Values estimated by a neural network for known or invented materials

[ML-r2SCAN] RbAgPa2S5 (rubidium silver protactinium sulfide) in I4/mcm, no. 140: mean atomic volume = 23.8 Å^3/atom
[ML-r2SCAN+rVV10] Mn2InBI6 in P21/m, no. 11: mean atomic volume = 34.7 Å^3/atom